Estimates, from a fitted model

ML-estimated low-frequency dielectric constant of CaLi₂P₂O₇ (Cmcm) at 300 K: 6.7
ML-estimated electronic permittivity of LiAlS₂ at 300 K: 4.02
ML-estimated band gap energy of BaNi₀.₈Mg₀.₂Cr₂O₈ at 300 K: 1.89 eV
ML-estimated hardness of BaBi₂Te₂Se₂ at 300 K: 56 HV
ML-estimated band gap energy of GdIn₃S₅.₇Se₀.₃ at 300 K: 1.58 eV
ML-estimated work function of NiSe₀.₈S₀.₂ at 300 K: 5.0 eV
ML-estimated lattice constant a of BaYbSi2Fe2O2N5 [P63mc] at 300 K: 6.69 Å
ML-estimated low-frequency dielectric constant of Zr₃Ge₂(PbO₃)₅ at 300 K: 80
ML-estimated Debye temperature of Sc1.8Fe0.2GeC at 300 K: 537 K
ML-estimated heat of formation of PdP at 300 K: -0.56 eV/at.
ML-estimated α_L of BaLi₀.₉Rb₀.₁F₂.₈O₀.₁ at 300 K: 27 10⁻⁶/K
ML-estimated refractive index of Mn₀.₉₇₈Fe₀.₀₁₆Mg₀.₀₀₄₂Pb₀.₀₀₁₈CO₃ at 300 K: 1.77